# Neural-network predictions for known or invented materials

ML-r²SCANh gives Mg2Ga3O8 in P-43m a static dielectric constant of 10.3.
ML-r²SCAN and r²SCAN+rVV10 gives CaBiS2Cl in P4/nmm a static dielectric constant of 73.